Surrogate-model predictions

Within ML-r2SCAN+rVV10, a Zn(0001) coating on Ta<sub>3</sub>N<sub>5</sub>(110) (pseudobrookite structure) (remark: this method failed its lab check) is found to have a work of separation of 0.9 J/m².

ScTe(10-10) [P6<sub>3</sub>/mmc] deposited on Al(110) [Fm-3m] was studied in ML-r2SCAN+rVV10, where its work of separation equals 0.5 J/m².

Within ML-r2SCAN+rVV10, TaN(100) [Fm-3m] deposited on MgAu(111) [Pm-3m] is found to have a work of separation of 1.6 J/m².

an Y(0001) coating on TaSi<sub>2</sub>(10−11) (C40 structure) was studied in ML-r2SCAN+rVV10 (remark: this method has passed no lab check, and failed one on pairs that react), where its work of separation equals 3.1 J/m².

Within ML-r2SCAN+rVV10, LiPd(10-10) [P-6m2] deposited on Ni<sub>2</sub>B(110) [I4/mcm] is found to have a work of separation of 3.2 J/m².

Within ML-r2SCAN+rVV10, HfW<sub>2</sub>(100) [Fd-3m] deposited on Pd(110) [Fm-3m] is found to have a work of separation of 5.8 J/m².

Rh(111) on TiSi2(111) (C49 structure) was studied in ML-r2SCAN+rVV10 (remark: this method has passed no lab check, and failed one on pairs that react), where its work of separation equals 4.7 J/m².

Within ML-r2SCAN+rVV10, Ba<sub>2</sub>PCl(0001) [R-3m] deposited on GaAs(111)A [F-43m] is found to have a work of separation of 0.6 J/m².

Within ML-r2SCAN+rVV10, Nb<sub>2</sub>GaC(0001) [P6<sub>3</sub>/mmc] deposited on NiSi(111) [Pnma] is found to have a work of separation of 4.6 J/m².

P21/m Nb2Se3(10-1) on Fm-3m NbN(100) was studied in ML-r2SCAN+rVV10, where its work of separation equals 1.2 J/m².

Within ML-r2SCAN+rVV10, MgPd(110) [Pm-3m] deposited on SrTl(100) [Pm-3m] is found to have a work of separation of 1.7 J/m².

Within ML-r2SCAN+rVV10, Au(100) [Fm-3m] deposited on Rb<sub>2</sub>P<sub>3</sub>(111) [Fmmm] (remark: this method failed a lab check: work of separation) is found to have a work of separation of 0.9 J/m².

Within ML-r2SCAN+rVV10, TiSb<sub>2</sub>(101) [I4/mcm] deposited on Ta<sub>2</sub>Se(001) [P4/nmm] is found to have a work of separation of 0.5 J/m².

Within ML-r2SCAN+rVV10, ThTe(111) [Pm-3m] deposited on LaRhO<sub>3</sub>(110) [Pnma] (remark: this method failed a lab check: work of separation) is found to have a work of separation of 5 J/m².

Sc<sub>2</sub>C(0001) [P-3m1] deposited on TaAs<sub>2</sub>(20-1) [C2/m] was studied in ML-r2SCAN+rVV10, where its work of separation equals 3.4 J/m².

Within ML-r2SCAN+rVV10, Ti<sub>3</sub>SiC<sub>2</sub>(0001) [P6<sub>3</sub>/mmc] deposited on Ni<sub>3</sub>N(0001) [P6<sub>3</sub>22] is found to have a work of separation of 5.7 J/m².

Within ML-r2SCAN+rVV10, BaMoO<sub>3</sub>(100) [Pm-3m] deposited on HfRu(100) [Pm-3m] is found to have a work of separation of 3.7 J/m².

Within ML-r2SCAN+rVV10, F-43m ZnTe(110) on Fm-3m Rb2TeCl6(110) is found to have a work of separation of 0.3 J/m².

TaSb<sub>2</sub>(10-1) [C2/m] deposited on Nb<sub>5</sub>Te<sub>4</sub>(110) [I4/m] was studied in ML-r2SCAN+rVV10, where its work of separation equals 0.7 J/m².

Within ML-r2SCAN+rVV10, WC(10-11) [P-6m2] deposited on LaSeF(10-12) [P6<sub>3</sub>/mmc] (remark: this method failed a lab check: work of separation) is found to have a work of separation of 2.1 J/m².

W(100) [Pm-3n] deposited on Mo(100) [Im-3m] was studied in ML-r2SCAN+rVV10, where its work of separation equals 5.8 J/m².

Within ML-r2SCAN+rVV10, I41/a BaWO4(001) on R-3m MgAl2Se4(0001) is found to have a work of separation of 0.2 J/m².

Within ML-r2SCAN+rVV10, PbTiO<sub>3</sub>(110) [Pm-3m] deposited on Bi<sub>2</sub>SiO<sub>5</sub>(100) [Cmc2<sub>1</sub>] is found to have a work of separation of 1.7 J/m².

P213 RuGe(100) on I4/mmm CaO2(001) was studied in ML-r2SCAN+rVV10, where its work of separation equals 3.2 J/m².

Within ML-r2SCAN+rVV10, Zn(0001) [P6<sub>3</sub>/mmc] deposited on PtSn<sub>2</sub>(111) [Fm-3m] is found to have a work of separation of 1.1 J/m².

Within ML-r2SCAN+rVV10, SnO(001) [P4/nmm] deposited on InAs(100) [F-43m] is found to have a work of separation of 0.4 J/m².

TiGe<sub>2</sub>(111) [Fddd] deposited on KI(100) [Fm-3m] was studied in ML-r2SCAN+rVV10 (remark: this method failed a lab check: work of separation), where its work of separation equals 0.3 J/m².

Within ML-r2SCAN+rVV10, Fm-3m Li2Te(111) on P-3m1 MgI2(0001) is found to have a work of separation of 0.2 J/m².

P21/c SrBiO3(011) on Fm-3m Rb2PtCl6(111) was studied in ML-r2SCAN+rVV10, where its work of separation equals 0.4 J/m².

a Ta(110) coating on MgTiO<sub>3</sub>(0001) (ilmenite structure) was studied in ML-r2SCAN+rVV10 (remark: this method failed a lab check: a work of adhesion's change between two substrates), where its work of separation equals 1.9 J/m².

Within ML-r2SCAN+rVV10, Zr(10-11) [P6<sub>3</sub>/mmc] deposited on Ni<sub>3</sub>N(11-21) [P6<sub>3</sub>22] is found to have a work of separation of 5.4 J/m².

FeAl<sub>6</sub>(100) [Cmcm] deposited on ErSb(100) [Fm-3m] was studied in ML-r2SCAN+rVV10, where its work of separation equals 1.4 J/m².